OsZn₂ [P6₃/mmc] by ML-DFT (r2SCAN) => shear modulus 81 GPa
ordered Ba₀.₂Sr₀.₈S [Immm] by ML-r2SCAN+rVV10 => shear modulus 33.3 GPa
Mn₂CrIn₄FeO₁₂ [R-3m] by ML-r2SCAN+U+rVV10 => shear modulus 78 GPa
LaY₂Tl₃SiSn₂ [Cmcm] by ML-DFT (r2SCAN) => shear modulus 30.3 GPa